Estimated by a model fitted to DFT

ML-predicted HSE06 predicts that V_Si-mediated Mn_Si diffusion in 4H-silicon carbide (+2 charge state) has a migration barrier of 5.41 eV.

ML-estimated HSE06 predicts that an oxygen-site vacancy next to nitrogen replacing oxygen in monoclinic hafnia has a pairing energy (positive = bound) for N_O′ + V_O′ ⇌ (N_O–V_O)′′ of -0.17 eV.